In place of calculations or measurements, all entries below give a machine-learned model's estimate of what the named method would yield. Some random noise has been added.

When fluorine at an interstitial site at the plane of contact between Pt and Si(110) (remark: an idealized interface) is treated with surrogate r²SCAN, the solute segregation energy (energy with the dopant at its preferred interface site less that with it in the semiconductor) is about -2.4 eV.
[surrogate r²SCAN] The interfacial segregation energy (energy at the preferred interface site, taking the semiconductor interior as zero) for the S_i defect at the TiAl (L10)/Ge(111) interface (remark: an idealized interface) is -1.36 eV.
Surrogate r²SCAN puts the interface segregation energy (lowest-energy interface site minus semiconductor bulk site) for an extra hydrogen atom between lattice sites at the interface of SiGe(110) with an overlayer of Mo₃Ge (remark: an idealized interface) at -1.14 eV.
We consider nitrogen at a site normally held by Si at an interface site in the CaGe (CrB type)/SiGe(100) stack (remark: an idealized interface), for which the surrogate r²SCAN segregation energy (minimum dopant energy over interface sites minus its energy within the semiconductor) is -0.8 eV.
If surrogate r²SCAN is used for a single tellurium atom replacing Si at the interface between CoSi₂ and Si(111) (remark: an idealized interface), the resulting minimum segregation energy (interface minus semiconductor interior, at the most favourable site) is about -1.25 eV.
Method: surrogate r²SCAN; property: bulk-to-interface segregation energy; structure: one sulfur atom in place of a host Si atom at the junction of ZrSi₂ (C49) and Si(110) (remark: an idealized interface); value: -2.4 eV.
Turning to a substitutional carbon atom at the junction of Hf₅Ga₃ and Si(100) (remark: an idealized interface), the surrogate r²SCAN interface segregation energy (referenced to the dopant inside the semiconductor, negative if the best interface site attracts it) amounts to -1.4 eV.
For sulfur on the Si sublattice at the plane of contact between Ca₂N (relaxed from COD 2200084) and Si(111) (remark: an idealized interface), the segregation energy per atom (most stable interface position minus a position inside the semiconductor) expected from surrogate r²SCAN is -2.6 eV.
The surrogate r²SCAN prediction for the dopant segregation energy of the gold interstitial located at the Si(110)/Er (hcp) boundary (remark: an idealized interface) is -3.3 eV.
With exchange and correlation described by surrogate r²SCAN, the segregation energy (energy change on moving the dopant from inside the semiconductor to its most stable interface site) for beryllium on the Ge sublattice at the Ge(110) face beneath a layer of TaC (remark: an idealized interface) is about -0.5 eV.
What does surrogate r²SCAN give for the best-site segregation energy of aluminum substituting for Ge at an interface site in the Pd/Ge(100) stack (remark: an idealized interface)? -1.3 eV.
Estimated interface segregation energy (lowest-energy interface site minus semiconductor bulk site) for the N_i defect sitting between the Sc₅Si₃ film and the SiGe(100) surface (remark: an idealized interface) (surrogate r²SCAN): -3.0 eV.
